Estimates for ideal, clean interfaces

compound; method; work of separation [J/m²]
Im-3m Li(110)/R-3m Pt2Te3(0001) interface; surrogate r2SCAN+rVV10; 1.5
I4/mmm WSi2(110)/Cmcm ZrSi(010) interface; surrogate r2SCAN+rVV10; 3.3
Pm-3m TbZn(110)/P4132 Nb3Al2C(110) interface; surrogate r2SCAN+rVV10; 3.1
Pm-3m CsPbCl3(110)/P31c Si3N4(10-10) interface; surrogate r2SCAN+rVV10; 1.3